Surrogate-model predictions

Q: What does ML-predicted r2SCAN+rVV10 give for Ama2 Sr2SnS4(100) on Fd-3m Bi2Sn2O7(110)?
A: The work per unit area to separate the interface into two free surfaces is 0.67 J/m^2.

Q: What does ML-predicted r2SCAN+rVV10 give for rock-salt NdTe (100) on top of cubic InSb (110) (remark: this method failed a lab check: work of separation)?
A: The work per unit area to separate the interface into two free surfaces is 0.85 J/m^2.

Task: estimate the ML-predicted r2SCAN+rVV10 result for orthorhombic Sr$_3$Sn$_2$O$_7$ (100) on top of tetragonal Ga$_2$AsP (100) [zincblende (110)].
Answer: work per unit area to separate the interface into two free surfaces 0.6 J/m^2

Task: estimate the ML-predicted r2SCAN+rVV10 result for hexagonal C (0001) on top of orthorhombic Si$_2$N$_2$O (010) (remark: this method failed a lab check: work of separation).
Answer: work per unit area to separate the interface into two free surfaces 0.32 J/m^2